ML estimates for known or invented materials

We ran ML-r²SCAN+U on Ni2MoO5 (Cc) and found that its hole mass is 5 m_e.